These notes report only estimates from a machine-learned model of what the named methods would give, not calculations or measurements. Some random noise has been added.

Property: relaxed film-substrate work of separation; system: rock salt-type LiF(110) coated with Rh(111), with 11.5 Mg atoms per square nanometre at the boundary (remark: not checked against measurements); surrogate r2SCAN value: about 0.64 J/m2.
For Fe at a site normally held by Ti with As substituting for Ti as its nearest neighbour in TiO2 (I41/amd), the surrogate HSE06 pair binding energy (neutral charge states, negative if unbound) is about 3.5 eV.
The pair binding energy (neutral charge states, negative if unbound) that surrogate HSE06 assigns to interstitial Na adjacent to a single Fe atom replacing Al in AlN (P63mc) is 1.20 eV.
[surrogate HSE06] The cumulative binding energy for the P3BV cluster in germanium (remark: all defects neutral) is 4.5 eV.
Applied to MoB2(10-14) (rhombohedral MoB2 structure) covered first with B at 0.19 monolayer coverage and then with Be(0001) (remark: not checked against measurements), surrogate r2SCAN gives the work of separation as 2.2 J/m2.
Within the surrogate r2SCAN approximation, the bulk-to-interface segregation energy for one S atom in place of a host Si atom at the interface of CoAl on Si(001) (remark: an idealized interface) takes the value about -1.82 eV.
For the trapping energy (energy released when the neutral cluster binds one more neutral interstitial) for Si containing an extra Na atom between lattice sites attached to a vacancy whose nearest neighbours include two C, the surrogate HSE06 value is 3.50 eV.
Note that the surrogate r2SCAN interfacial dopant segregation energy for the PdH/Ge(110) interface with the Al_Ge substitutional defect (remark: an idealized interface) is -1.43 eV.
Here the binding energy (separated minus paired, all defects neutral) for a defect pair in bulk 2H-WS2 with Li at an interstitial site next to the Te-on-S substitution is given by surrogate HSE06 as 0.18 eV.
Evaluating the interfacial dopant segregation energy for the N_i defect at the amorphous HfTiO4/Si(001) interface (remark: an idealized interface; a learned potential made the glass) with surrogate r2SCAN gives about -1.48 eV.
The segregation energy per atom (most stable interface position minus a position inside the semiconductor) obtained with surrogate r2SCAN for Ni3Si on SiGe(001) with one W atom in an interstitial position at the interface (remark: an idealized interface) is -2.8 eV.
